# Estimates from a network trained on simulations for possibly hypothetical materials (not first-principles results)

Within an ML model of a dielectric-dependent hybrid+SOC, NaSbO3/SrHfO3 on KTa0.5Nb0.5O3(001) (remark: this method failed a lab check) is found to have a conduction band offset E_c(SrHfO₃) − E_c(NaSbO₃) of 3.67 eV.